Estimates from a network trained on simulations for materials that may not exist

LaPdIn₆ in P4/mmm; ML-r2SCAN meta-GGA; reflectance (633 nm): 61.7 %
(1 0 1) GaInAs₂ surface in I4̄2d, from the bulk band edges; ML-HSE06 hybrid DFT; electron affinity: 4.21 eV